Machine-learning estimates, not calculations

Task: estimate the ML-r2SCAN+rVV10 result for rhombohedral Bi (0001) on cubic ScAl3 (100).
Answer: work per unit area to separate the interface into two free surfaces 0.8 J/m^2

Q: What does ML-r2SCAN+rVV10 give for hexagonal Nb2AlC (0001) on rhombohedral Sr2NI (0001) (remark: this method failed a lab check: work of separation)?
A: The work per unit area to separate the interface into two free surfaces is 0.8 J/m^2.

Task: estimate the ML-r2SCAN+rVV10 result for cubic NbRuSb (110) on rhombohedral RbIO3 (11-20).
Answer: work per unit area to separate the interface into two free surfaces 2.5 J/m^2

Q: What does ML-r2SCAN+rVV10 give for CsCl-type NdHg (100) on fcc Al (111)?
A: The work per unit area to separate the interface into two free surfaces is 2.1 J/m^2.

Task: estimate the ML-r2SCAN+rVV10 result for C2/m CoGe(110) on Fm-3m Th(100).
Answer: work per unit area to separate the interface into two free surfaces 3.4 J/m^2

Task: estimate the ML-r2SCAN+rVV10 result for cubic La2Hf2O7 (110) on cubic GaN (110).
Answer: work per unit area to separate the interface into two free surfaces 1 J/m^2

Task: estimate the ML-r2SCAN+rVV10 result for rhombohedral PtTe (0001) on orthorhombic TlF3 (101) (remark: this method failed a lab check: work of separation).
Answer: work per unit area to separate the interface into two free surfaces 0.8 J/m^2

Q: What does ML-r2SCAN+rVV10 give for Pnma PtSi(100) on Fm-3m TbAs(100)?
A: The work per unit area to separate the interface into two free surfaces is 1.7 J/m^2.

Task: estimate the ML-r2SCAN+rVV10 result for kagome CoSn (10-10) on monoclinic Nb6C5 (110).
Answer: work per unit area to separate the interface into two free surfaces 3.5 J/m^2

Q: What does ML-r2SCAN+rVV10 give for SnO2-ended BaSnO3 (001) (cubic perovskite type) covered by Ir (001) (remark: this method failed a lab check: a work of adhesion's change between two substrates)?
A: The reversible work per unit area to separate the interface into two free surfaces is 2.4 J/m^2.

Task: estimate the ML-r2SCAN+rVV10 result for cubic Ir (100) on cubic ScPt3 (111).
Answer: work per unit area to separate the interface into two free surfaces 4.6 J/m^2

Task: estimate the ML-r2SCAN+rVV10 result for hexagonal HfB2 (11-20) on hexagonal WSe2 (0001) (remark: this method failed a lab check: work of separation).
Answer: work per unit area to separate the interface into two free surfaces 0.8 J/m^2

Task: estimate the ML-r2SCAN+rVV10 result for Pnma Nb2C(100) on P-3m1 SnS2(0001) (remark: this method failed a lab check: work of separation).
Answer: work per unit area to separate the interface into two free surfaces 2.9 J/m^2

Task: estimate the ML-r2SCAN+rVV10 result for cementite-type Cr3C (001) on fcc Rh (100).
Answer: work per unit area to separate the interface into two free surfaces 6 J/m^2

Task: estimate the ML-r2SCAN+rVV10 result for P63/mmc CuS(0001) on Pm-3n Cr3Si(111).
Answer: work per unit area to separate the interface into two free surfaces 4 J/m^2

Q: What does ML-r2SCAN+rVV10 give for tetragonal Fe2B (101) on tetragonal Mo2B (211)?
A: The work per unit area to separate the interface into two free surfaces is 4.6 J/m^2.

Q: What does ML-r2SCAN+rVV10 give for hexagonal Tc (10-11) on α-BiNbO4 (010) (remark: this method failed a lab check: work of separation)?
A: The work per unit area to separate the interface into two free surfaces is 1.7 J/m^2.

Task: estimate the ML-r2SCAN+rVV10 result for orthorhombic SrZnO2 (001) on cubic CoAl2O4 (111).
Answer: work per unit area to separate the interface into two free surfaces 1.8 J/m^2

Q: What does ML-r2SCAN+rVV10 give for Fm-3m SnF3(100) on Cmcm SnSe(010)?
A: The work per unit area to separate the interface into two free surfaces is 0.2 J/m^2.

Q: What does ML-r2SCAN+rVV10 give for Pm-3m VRh3(110) on P-3m1 CaMg2N2(0001) (remark: this method failed a lab check: work of separation)?
A: The work per unit area to separate the interface into two free surfaces is 2.4 J/m^2.

Task: estimate the ML-r2SCAN+rVV10 result for Pm-3m HoHg(100) on Pca21 ZrO2(100) (remark: this method failed a lab check: work of separation).
Answer: work per unit area to separate the interface into two free surfaces 2.9 J/m^2

Q: What does ML-r2SCAN+rVV10 give for cubic KHgF3 (100) on cubic GeTe (100)?
A: The work per unit area to separate the interface into two free surfaces is 1.5 J/m^2.